Estimated by a model fitted to DFT

monoclinic ZrO2 [P21/c], Be on Zr's site next to C on O's site; surrogate HSE06 (remark: shallow levels aren't counted); (+2/0) thermodynamic transition level below the conduction band edge 1.64 eV
BAs [F$\bar{4}$3m, cubic], $\mathrm{Vac_{B}}$-mediated $\mathrm{La_{B}}$ diffusion, zinc-blende, singly negative; ML-predicted r2SCAN; migration barrier 4 eV
cubic Y$_{2}$O$_{3}$, $\mathrm{C_{O}}$–$\mathrm{F_{O}}$ pair; ML-estimated HSE06 (remark: shallow levels aren't counted); (+1/0) thermodynamic transition level above the valence band edge 3.01 eV
wurtzite GaN, $\mathrm{B_{Ga}}$–$\mathrm{Co_{i}}$ pair; ML-HSE06; binding energy of the complex (> 0 is attractive) for n-type limit, E$_{F}$ = E$_{c}$ 0.78 eV
monoclinic HfO2 [P21/c], N on O's site next to interstitial Ni; ML-predicted HSE06 (remark: shallow levels aren't counted); (+2/+1) thermodynamic transition level above the valence band edge 1.48 eV
alpha-Al2O3 [R-3c], Si on Al's site next to Si on Al's site; ML-estimated HSE06 (remark: shallow levels aren't counted); (+2/0) thermodynamic transition level above the valence band edge 6.29 eV
fcc aluminum [Fm-3m, #225], Bi–vacancy pair moving on the Al sublattice; ML-r2SCAN; migration barrier 0.99 eV
zinc-blende InP [F-43m], interstitial C next to interstitial H; ML-estimated HSE06 (remark: shallow levels aren't counted); (0/-1) thermodynamic transition level above the valence band edge 1.33 eV
4H-SiC, $\mathrm{O_{C}}$–$\mathrm{Sc_{Si}}$ pair; ML-HSE06 (remark: shallow levels aren't counted); (+1/0) thermodynamic transition level above the valence band edge 2.52 eV
h-BN [P6$_{3}$/mmc, hexagonal], $\mathrm{Cu_{i}}$–$\mathrm{Cu_{i}}$ pair; ML-HSE06; binding energy of the complex (> 0 is attractive) for p-type limit, E$_{F}$ = E$_{v}$ -2.11 eV
zinc-blende GaAs [F-43m], Al on Ga's site next to Si on As's site; ML-HSE06; binding energy of the complex (> 0 is attractive) for E$_{F}$ = E$_{v}$ + E$_{g}$/2 -0.1 eV
β-Ga2O3 [C2/m], Mo on Ga's site next to interstitial O; ML-estimated HSE06; binding energy of the complex (> 0 is attractive) for $\mathrm{Mo_{Ga}}^{+2}$ + $\mathrm{O_{i}}^{+1}$ -> ($\mathrm{Mo_{Ga}}$-$\mathrm{O_{i}}$)$^{+3}$ -0.04 eV
GaSb [F$\bar{4}$3m, cubic], carbon interstitial migration, zinc-blende, doubly positive; ML-estimated r2SCAN; migration barrier 0.77 eV
zinc-blende SiGe [F-43m], Bi on Ge's site next to interstitial O, an ordered alloy; surrogate HSE06; binding energy of the complex (> 0 is attractive) for E$_{F}$ = E$_{v}$ + E$_{g}$/2 0.03 eV
TiO$_{2}$ [P4$_{2}$/mnm, tetragonal], arsenic interstitial migration, rutile, singly positive; ML-estimated r2SCAN; migration barrier 0.95 eV
beta-Si$_{3}$N$_{4}$, $\mathrm{Vac_{N}}$–$\mathrm{Vac_{Si}}$ pair; surrogate HSE06; binding energy of the complex (> 0 is attractive) for $\mathrm{Vac_{N}}^{-1}$ + $\mathrm{Vac_{Si}}^{-4}$ -> ($\mathrm{Vac_{N}}$-$\mathrm{Vac_{Si}}$)$^{-5}$ -0.39 eV